Estimates from a network trained on simulations for materials that may not exist

amorphous 72TiO2–21MgO–7SiO2 (mol%) / ML-r2SCAN (remark: a learned potential made the glass) / per-atom formation energy: -2.86 eV atom⁻¹